Surrogate-model predictions

Calculations on monoclinic Ir4Si5(001) deposited on tetragonal Ba2CaWO6(110) with ML-estimated r2SCAN+rVV10 (remark: this method failed a lab check: work of separation) yield a work per unit area to separate the interface into two free surfaces of 1.81 J m-2.
Calculations on orthorhombic Sr2Ge(100) deposited on chalcopyrite CuBS2(101) with ML-estimated r2SCAN+rVV10 yield a work per unit area to separate the interface into two free surfaces of 1.82 J m-2.
With ML-estimated r2SCAN+rVV10, we obtain for cubic ThN(111) deposited on hexagonal BN(0001) (remark: this method failed a lab check: work of separation) a work per unit area to separate the interface into two free surfaces of 0.55 J m-2.
With ML-estimated r2SCAN+rVV10, we obtain for hexagonal Ti3Se4(10-10) deposited on orthorhombic BaMgF4(010) (remark: this method failed a lab check: work of separation) a work per unit area to separate the interface into two free surfaces of 0.75 J m-2.
With ML-estimated r2SCAN+rVV10, we obtain for tetragonal BaCu2O2(001) deposited on cubic CdS(110) a work per unit area to separate the interface into two free surfaces of 1.03 J m-2.
Calculations on cubic GeTe(100) deposited on orthorhombic Pb2OClF(010) with ML-estimated r2SCAN+rVV10 yield a work per unit area to separate the interface into two free surfaces of 0.36 J m-2.
With ML-estimated r2SCAN+rVV10, we obtain for β-Ta2N(11-2-1) deposited on orthorhombic Cu2GeTe3(121) a work per unit area to separate the interface into two free surfaces of 2.72 J m-2.
Calculations on tetragonal NbAs(001) deposited on monoclinic ZnV2O6(201) with ML-estimated r2SCAN+rVV10 (remark: this method failed a lab check: work of separation) yield a work per unit area to separate the interface into two free surfaces of 3.24 J m-2.